Hf₂₈Sb₂₄Te₃₃S₁₅ glass (at.%) / ML-r2SCAN with HSE06's shift (remark: a learned potential made the glass; this method failed a lab check) / estimated Tauc gap: 1.25 eV
amorphous As21Sc19Te60 / ML-r2SCAN with HSE06's shift (remark: a learned potential made the glass; this method failed a lab check) / estimated Tauc gap: 0.95 eV
amorphous In49Se28Ta23 / ML-r2SCAN with HSE06's shift (remark: a learned potential made the glass; this method failed a lab check) / estimated Tauc gap: 1.21 eV
Ag₁₁Si₁₆S₇₃ glass (at.%) / ML-r2SCAN with HSE06's shift (remark: a learned potential made the glass; this method failed a lab check) / estimated Tauc gap: 1.84 eV
amorphous S56B34Al10 oxynitride with 70% N / ML-r2SCAN with HSE06's shift (remark: a learned potential made the glass; this method failed a lab check) / estimated Tauc gap: 3.73 eV
(Al₂O₃)₀.₄(HfO₂)₀.₅₁₉(Nb₂O₅)₀.₀₈₁ glass / ML-r2SCAN with HSE06's shift (remark: a learned potential made the glass; this method failed a lab check) / estimated Tauc gap: 4.47 eV
amorphous Ti42Ga28Bi24Fe6 oxide / ML-r2SCAN with HSE06's shift (remark: a learned potential made the glass; this method failed a lab check) / estimated Tauc gap: 3.82 eV
amorphous Sb67Te11S22 / ML-r2SCAN with HSE06's shift (remark: a learned potential made the glass; this method failed a lab check) / estimated Tauc gap: 0.37 eV
amorphous Mo69Si31 oxynitride with 41% N / ML-r2SCAN with HSE06's shift (remark: a learned potential made the glass; this method failed a lab check) / estimated Tauc gap: 3.12 eV
(SiO₂)₀.₇₅₈(B₂O₃)₀.₁₄₉(Al₂O₃)₀.₀₉₃ glass / ML-r2SCAN with HSE06's shift (remark: a learned potential made the glass; this method failed a lab check) / estimated Tauc gap: 7.47 eV
amorphous Si59Al22Ba19 oxynitride with 71% N / ML-r2SCAN with HSE06's shift (remark: a learned potential made the glass; this method failed a lab check) / estimated Tauc gap: 4.20 eV
Ge₂₅Te₆₀Se₁₅ glass (at.%) / ML-r2SCAN with HSE06's shift (remark: a learned potential made the glass; this method failed a lab check) / estimated Tauc gap: 0.71 eV
Ge₄₀Si₃₅Se₂₅ glass (at.%) / ML-r2SCAN with HSE06's shift (remark: a learned potential made the glass; this method failed a lab check) / estimated Tauc gap: 0.90 eV
(La₂O₃)₀.₅₀₄(ZrO₂)₀.₄₀₆(GeO₂)₀.₀₉ glass / ML-r2SCAN with HSE06's shift (remark: a learned potential made the glass; this method failed a lab check) / estimated Tauc gap: 5.13 eV
amorphous Si63In37 oxide / ML-r2SCAN with HSE06's shift (remark: a learned potential made the glass; this method failed a lab check) / estimated Tauc gap: 4.00 eV
Al₂O₃–Ta₂O₅–TiO₂ glass (72.2 mol% Al₂O₃, 13 mol% Ta₂O₅, 14.8 mol% TiO₂) / ML-r2SCAN with HSE06's shift (remark: a learned potential made the glass; this method failed a lab check) / estimated Tauc gap: 4.47 eV
ZrO₂–GeO₂–SiO₂ glass (61 mol% ZrO₂, 24 mol% GeO₂, 15 mol% SiO₂) / ML-r2SCAN with HSE06's shift (remark: a learned potential made the glass; this method failed a lab check) / estimated Tauc gap: 5.32 eV
amorphous Si78Sr22 oxynitride with 60% N / ML-r2SCAN with HSE06's shift (remark: a learned potential made the glass; this method failed a lab check) / estimated Tauc gap: 4.74 eV
Ge₂₈Sb₅Te₄₇Se₂₀ glass (at.%) / ML-r2SCAN with HSE06's shift (remark: a learned potential made the glass; this method failed a lab check) / estimated Tauc gap: 0.73 eV
(TiO₂)₀.₇₁(Nb₂O₅)₀.₂₉ glass / ML-r2SCAN with HSE06's shift (remark: a learned potential made the glass; this method failed a lab check) / estimated Tauc gap: 4.06 eV
amorphous Se80Ta20 oxynitride with 22% N / ML-r2SCAN with HSE06's shift (remark: a learned potential made the glass; this method failed a lab check) / estimated Tauc gap: 3.46 eV
(Al₂O₃)₀.₄₁₂(La₂O₃)₀.₂₆₉(TiO₂)₀.₃₁₉ glass / ML-r2SCAN with HSE06's shift (remark: a learned potential made the glass; this method failed a lab check) / estimated Tauc gap: 4.67 eV
Si₀.₅₈Ti₀.₄₂O₀.₇₂N₀.₈₅ glass / ML-r2SCAN with HSE06's shift (remark: a learned potential made the glass; this method failed a lab check) / estimated Tauc gap: 3.31 eV
amorphous Al76Ga15Ge9 oxide / ML-r2SCAN with HSE06's shift (remark: a learned potential made the glass; this method failed a lab check) / estimated Tauc gap: 4.68 eV
(SnO₂)₀.₇₄₃(Al₂O₃)₀.₁₄₃(ZrO₂)₀.₀₆₉(ZnO)₀.₀₄₆ glass / ML-r2SCAN with HSE06's shift (remark: a learned potential made the glass; this method failed a lab check) / estimated Tauc gap: 2.86 eV
(Al₂O₃)₀.₄₉₂(SiO₂)₀.₃₃₃(B₂O₃)₀.₁₁₇(La₂O₃)₀.₀₅₈ glass / ML-r2SCAN with HSE06's shift (remark: a learned potential made the glass; this method failed a lab check) / estimated Tauc gap: 6.60 eV
amorphous In56B22P14Li8 oxide / ML-r2SCAN with HSE06's shift (remark: a learned potential made the glass; this method failed a lab check) / estimated Tauc gap: 3.34 eV
amorphous Al63Si26B11 oxide / ML-r2SCAN with HSE06's shift (remark: a learned potential made the glass; this method failed a lab check) / estimated Tauc gap: 6.15 eV
Si₀.₇₄Zr₀.₂₆O₀.₆₃N₀.₉₁ glass / ML-r2SCAN with HSE06's shift (remark: a learned potential made the glass; this method failed a lab check) / estimated Tauc gap: 3.64 eV
ZnO–Y₂O₃–ZrO₂ glass (84.4 mol% ZnO, 11.1 mol% Y₂O₃, 4.4 mol% ZrO₂) / ML-r2SCAN with HSE06's shift (remark: a learned potential made the glass; this method failed a lab check) / estimated Tauc gap: 2.90 eV
(Ta₂O₅)₀.₃₇(TiO₂)₀.₄₅₂(HfO₂)₀.₁₇₈ glass / ML-r2SCAN with HSE06's shift (remark: a learned potential made the glass; this method failed a lab check) / estimated Tauc gap: 4.34 eV
amorphous Hf43Al33Sr17Co7 oxide / ML-r2SCAN with HSE06's shift (remark: a learned potential made the glass; this method failed a lab check) / estimated Tauc gap: 4.85 eV